Estimates for ideal, clean interfaces

surrogate r2SCAN+rVV10 predicts that Fm-3m Cu(111) on P63/mmc BaAgP(11-20) (remark: this method failed a lab check: work of separation) has a work of separation (WoS) of 1.85 J/m².
surrogate r2SCAN+rVV10 gives the KErS2(0001)/Ta3N5(001) interface a work of separation (WoS) of 0.6 J/m².
surrogate r2SCAN+rVV10 gives I4/mcm Pt3Ge(112) on F-43m BP(110) (remark: this method failed a lab check: work of separation) a work of separation (WoS) of 2.8 J/m².
surrogate r2SCAN+rVV10 predicts that I4/mmm Ba4As2O(001) on I-42d ZnGeP2(110) has a work of separation (WoS) of 1.06 J/m².
surrogate r2SCAN+rVV10 gives Pnnm PtGe2(110) on P63/mcm Ti5Si3(10-10) a work of separation (WoS) of 3.26 J/m².
surrogate r2SCAN+rVV10 predicts that the TiB2(0001)/YPt2(110) interface has a work of separation (WoS) of 4.72 J/m².
surrogate r2SCAN+rVV10 gives the HfB2(0001)/Ta(111) interface a work of separation (WoS) of 5.5 J/m².
surrogate r2SCAN+rVV10 predicts that the CoSb3(110)/ScAuSn(110) interface has a work of separation (WoS) of 2.2 J/m².
surrogate r2SCAN+rVV10 predicts that Fd-3m MgCu2(100) on P63/mmc Os(0001) has a work of separation (WoS) of 3.59 J/m².
surrogate r2SCAN+rVV10 gives the LaMg3(110)/Nb(110) interface a work of separation (WoS) of 2.55 J/m².
surrogate r2SCAN+rVV10 gives Cmcm TiSi2(021) on R-3m MoB2(01-12) a work of separation (WoS) of 2.89 J/m².
surrogate r2SCAN+rVV10 gives Zn(0001) on Si-ended CoSi(111) (FeSi structure) (remark: this method has passed no lab check, and failed one on pairs that react) an interfacial cleavage energy of 2.41 J/m².
surrogate r2SCAN+rVV10 gives Au(001) deposited on N-terminated antiperovskite-structured Ti3AlN(111) (remark: this method has passed no lab check, and failed one on pairs that react) an interfacial cleavage energy of 2.48 J/m².
surrogate r2SCAN+rVV10 gives the Cu2GeTe3(121)/hexagonal Co(0001) interface a work of separation (WoS) of 1.97 J/m².
surrogate r2SCAN+rVV10 gives the CoSi(100)/YNiBi(100) interface (remark: this method failed a lab check: work of separation) a work of separation (WoS) of 2.81 J/m².
surrogate r2SCAN+rVV10 gives the Ni3C(10-14)/KBr(100) interface (remark: this method failed a lab check: work of separation) a work of separation (WoS) of 0.76 J/m².
surrogate r2SCAN+rVV10 gives the Ir2P(100)/TaB2(0001) interface a work of separation (WoS) of 6.87 J/m².
surrogate r2SCAN+rVV10 predicts that the TiB2(10-11)/Hf(0001) interface has a work of separation (WoS) of 4.76 J/m².
surrogate r2SCAN+rVV10 gives the ZnGa2O4(110)/LaLuO3(100) interface a work of separation (WoS) of 2.64 J/m².
surrogate r2SCAN+rVV10 gives the Mo3Si(110)/RuAl(100) interface a work of separation (WoS) of 5.85 J/m².
surrogate r2SCAN+rVV10 gives RuAl(110) deposited on molybdenum disilicide-structured MoSi2(110) (remark: this method has passed no lab check, and failed one on pairs that react) an interfacial cleavage energy of 4.51 J/m².
surrogate r2SCAN+rVV10 predicts that Y(0001) deposited on rock salt-structured ScN(001) (remark: this method failed its lab check) has an interfacial cleavage energy of 1.72 J/m².
surrogate r2SCAN+rVV10 predicts that the Ni3Sn4(100)/ThRh3(111) interface has a work of separation (WoS) of 3.21 J/m².
surrogate r2SCAN+rVV10 gives Fm-3m Cu(111) on F-43m NiMnSb(111) a work of separation (WoS) of 2.83 J/m².
surrogate r2SCAN+rVV10 gives the NdCd(100)/LiTa3O8(110) interface (remark: this method failed a lab check: work of separation) a work of separation (WoS) of 1.88 J/m².
surrogate r2SCAN+rVV10 gives the Si(111)/LiF(100) interface a work of separation (WoS) of 0.41 J/m².
surrogate r2SCAN+rVV10 gives the NdBO3(011)/Ba2MgWO6(111) interface a work of separation (WoS) of 1.85 J/m².
surrogate r2SCAN+rVV10 gives AgMg(110) deposited on anti-anatase-structured Mo2N(001) (remark: this method has passed no lab check, and failed one on pairs that react) an interfacial cleavage energy of 2.23 J/m².
surrogate r2SCAN+rVV10 gives Fm-3m YN(100) on I-42d CaGeN2(001) a work of separation (WoS) of 0.97 J/m².
surrogate r2SCAN+rVV10 gives the TaTe2(20-1)/V3Si(111) interface a work of separation (WoS) of 2.42 J/m².
surrogate r2SCAN+rVV10 gives the Ta(110)/WC(11-20) interface a work of separation (WoS) of 5.33 J/m².
surrogate r2SCAN+rVV10 gives I4/mcm Ta2Ni(101) on I41/amd Sn(110) a work of separation (WoS) of 3.14 J/m².